Estimated by a model fitted to DFT

[ML-predicted HSE06] α-Al2O3 (space group R-3c), substitutional Ag on the Al site as a nearest neighbour of substitutional Sn on the Al site: binding energy associated with Ag_Al(0) + Sn_Al(+1) → Ag_Al–Sn_Al(+1) = 0.3 eV
[ML-predicted HSE06] Hf0.5Zr0.5O2 in hafnia's polar orthorhombic form, with Hf and Zr in alternate (001) planes, N at a site normally held by O in the first coordination shell of the Na-on-Zr substitution (remark: shallow levels aren't counted): transition level above valence band (0/-1) = 2.47 eV
[ML-HSE06] h-BN (space group P63/mmc), O at a N site next to Ti on the B site (remark: shallow levels aren't counted): 0/-1 level below the conduction band minimum = 0.22 eV
[ML-HSE06] α-quartz SiO2 (space group P3221), complex of a vacancy on the O site and interstitial Cu: E_B (neutral) = 1.78 eV
[ML-predicted HSE06] SiC (space group P63mc), interstitial Mo diffusion, 4H, charge +2: migration enthalpy = 2.95 eV
[ML-HSE06] beta-Ga2O3 (space group C2/m), single Sb atom replacing Ga next to the Ni interstitial: complex binding energy for total charge +3 = -0.95 eV
[estimated HSE06] rutile GeO2 (space group P42/mnm), complex of substitutional As on the Ge site and the S-on-O substitution at nearest-neighbour separation: stabilization energy of the pair in As_Ge(-1) + S_O(0) → As_Ge–S_O(-1) = 0.54 eV
[ML-estimated HSE06] o-HfO2 (space group Pca21), interstitial Fe paired with an extra, interstitial Mn atom (remark: shallow levels aren't counted): thermodynamic -4/-5 level above the valence band = 5.98 eV
[ML-estimated HSE06] ZrSiO4 (space group I41/amd), interstitial aluminum diffusion, zircon-type, charge +1: migration enthalpy = 1.22 eV
[ML-predicted HSE06] monoclinic ZrO2 (space group P21/c), Ba on Zr's site next to interstitial Fe (remark: shallow levels aren't counted): (+3/+1) level measured from the valence band maximum = 0.86 eV
[ML-estimated HSE06] germanium, nearest-neighbour configuration of a vacancy on the Ge sublattice and N at an interstitial site (remark: shallow levels aren't counted): E(0/-1) − E_VBM = 0.19 eV
[estimated HSE06] bixbyite In2O3, nearest-neighbour pair of Nb on the In sublattice and Mg at a site normally held by In: energy gain upon Mg_In(0) + Nb_In(+2) → Mg_In–Nb_In(+2) = 0.28 eV